| Crystal | Symmetry | Functional | Isochoric specific heat at 298 K [J/(g K)] |
|---|---|---|---|
| CdGaAlTeSe3 | P1 | ML-r2SCAN+rVV10 | 0.285 |